Please note that all values here are machine-learned estimates of the indicated method's results, not actual calculations or measurements. Some random noise has been added.

In the case of tungsten trioxide (001) coated with iron(110), with fluorine at 5.5 atoms per nm² at the boundary (remark: not checked against measurements), the relaxed work of separation (cost per unit area of detaching the film, with the impurity on the more favourable face) from surrogate r2SCAN is about 0.91 J m-2.
The predicted E_b (neutral pair from neutral constituents, energy cost of separating the pair) for the complex formed by tantalum in an interstitial position and a barium substitutional (Ta(i)–Ba(Si)) in diamond cubic Si (Fd-3m, #227), using surrogate HSE06, is 2.4 eV.
The relaxed adhesion energy (work per area to split the interface, minimized over which surface keeps the impurity) for lithium tantalate (10$\bar{1}$0) covered first with 9.9 phosphorus atoms per square nanometre and then with rhodium(111) (remark: this method failed a lab check: a work of adhesion's change between two substrates), according to surrogate r²SCAN+rVV10, is 0.6 J m-2.
In the surrogate r2SCAN description of interstitial hydrogen at the plane of contact between Sr$_{5}$Ge$_{3}$ and germanium(110) (remark: an idealized interface), the energy of segregation (dopant at the optimal interface site minus dopant in the semiconductor) is -1.1 eV.
In the case of sulfur on a host lattice site at the interface between trimolybdenum silicide (A15) and SiGe(110) (remark: an idealized interface), the minimum segregation energy (interface minus semiconductor interior, at the most favourable site) from surrogate r2SCAN is -2.2 eV.
The entry for a bromine substitutional on oxygen complexed with a nitrogen substitutional on oxygen (Br_O–N_O) in cassiterite (tin(IV) oxide) records the surrogate HSE06 binding energy Eb (neutral pair from neutral constituents, positive = bound) as about 2.3 eV.
The value we adopt for the surrogate r2SCAN interface segregation energy of substitutional beryllium at the interface that silicon(110) forms with Sc$_{2}$Pt (relaxed from COD 2106085) (remark: an idealized interface) is -2.38 eV.
Using surrogate r2SCAN, we find that the best-site segregation energy for tellurium on a host lattice site at the interface that silicon(100) forms with amorphous Hf$_{0.6}$Mg$_{0.4}$O$_{1.6}$ (remark: an idealized interface; a learned potential made the glass) is -0.46 eV.
Note on a vacancy decorated with two Sn on adjacent substitutional sites in diamond-cubic Ge (#227) after capturing an interstitial fluorine atom: trapping energy (energy released when the neutral cluster binds one more neutral interstitial) with surrogate HSE06 is 1.49 eV.
Modelling a film of antimony(0001) on ditungsten carbide (111) with boron at a coverage of 0.30 ML at the interface (remark: not checked against measurements) with surrogate r2SCAN, one finds that the relaxed separation work is 1.3 J m-2.
The surrogate r2SCAN work of separation after relaxation for a layer of gold(111) on a substrate of Mo-ended trimolybdenum silicide (001) with nitrogen at 5.6 atoms per nm² sandwiched between them (remark: not checked against measurements) is 1.3 J m-2.
The table lists the surrogate r²SCAN+rVV10 relaxed work of separation (cost per unit area of detaching the film, with the impurity on the more favourable face) for gold(111) on potassium chloride (001) with chlorine at an areal density of 6.9 nm^-2 trapped beneath the film (remark: this method failed a lab check: a work of adhesion's change between two substrates) as about 0.4 J m-2.
Next is V-ended vanadium diboride (0001) coated with Pt$_{3}$Sn(111), with 3.0e14 nitrogen atoms per square centimetre at the boundary (remark: not checked against measurements), where surrogate r2SCAN puts the work of separation at about 2.9 J m-2.
Note that the surrogate HSE06 E_bind (positive = bound) for neutral defects for a Cu_i-F_i pair in zinc-blende ZnS is about 3.2 eV.
The surrogate r2SCAN value of the segregation energy (final minus initial energy as the dopant leaves the semiconductor interior for the best interface site) for interstitial tungsten at the interface of cobalt disilicide on germanium(100) (remark: an idealized interface) is about -4.21 eV.
For a system consisting of a vacant site bordered by four In in substitutional positions in diamond cubic elemental silicon (Fd-3m, No. 227) after capturing an extra sodium atom between lattice sites (remark: all defects neutral), the surrogate HSE06 incremental interstitial binding energy is 1.0 eV.
